ML-DFT-r2SCAN predicts that orthorhombic Mn3C2(100) [Pnma, orthorhombic] has a work function of 4.1 eV.

ML-DFT-r2SCAN gives ZrC deposited on CdSe (000-1) an interfacial energy of -0.2 J/m2.

ML-r2SCAN+rVV10 with HSE06 band edges predicts that Pnma Co2Si(100) on Immm CsS(011) (remark: this method failed a lab check) has an n-type Schottky barrier height of 1.7 eV.

ML-DFT-r2SCAN gives TiAl2 deposited on BeTe (110) an interfacial energy of 1.1 J/m2.

ML-DFT-HSE06 gives NaTlMoCl6 [C2] an estimated energy gap of 1.3 eV.

ML-r2SCAN+rVV10 with HSE06 band edges predicts that I41/a BaWO4(101) on Pnma Sr2Si(100) has a valence band offset of BaWO4 with respect to Sr2Si of -5.3 eV.

an ML model of the study of a defect (r2SCAN, against HSE06's band edges, with one trapped carrier's self-interaction removed) predicts that a Ce-on-Ba substitution in monoclinic Ba3PtZrSe4S2 [Cc, monoclinic] (remark: further charges may be stable) has an energy of formation of the defect with the Fermi energy at the gap centre, in the growth limit that favours it of 0.9 eV.

ML-r2SCAN+rVV10 gives triclinic Ge8H5N5 [P-1, triclinic] an average electron effective mass of 0.7 m_0.

ML-r2SCAN+rVV10 gives amorphous Si47Nb43Al10 oxide (remark: a learned potential made the glass) an E of 60 GPa.

ML-r2SCAN with hybrid band edges gives 4H-SiC with an amorphous Si0.8Al0.2O1.38P0.35 overlayer (remark: a learned potential made the glass; this method failed a lab check) a conduction-edge offset (Si0.8Al0.2O1.38P0.35 minus 4H-SiC) of 2.5 eV.

ML-DFT-r2SCAN predicts that monoclinic La12Fe6CoSi9Pd3 [Cm, monoclinic] has an estimated energy gap of 0.0 eV.

ML-HSE06+SOC gives the GaN–InxGa1−xN (x = 0.1875) heterointerface, strained to Al0.25Ga0.75N (0001) (remark: this method failed a lab check) a valence band offset of GaN with respect to In0.1875Ga0.8125N of -0.2 eV.